Task: estimate the ML-r2SCAN meta-GGA result for V3Pd on β-Ga2O3(-201).
Answer: energy per unit interface area -0.69 J m⁻²

Task: estimate the ML-r2SCAN meta-GGA result for MoIr3 on Ga2AsSb(110).
Answer: energy per unit interface area 1.04 J m⁻²

Q: What does ML-r2SCAN meta-GGA give for NbCo2Ga on ZnTe(110)?
A: The energy per unit interface area is 1.60 J m⁻².

Task: estimate the ML-r2SCAN meta-GGA result for Eu on Ge(110).
Answer: energy per unit interface area -2.06 J m⁻²